Crystal  Symmetry  System  Functional  γ_surf [J/m^2]
Ca3AsBr3  Pm-3m, cubic  (110) face  ML-r2SCAN+rVV10  0.6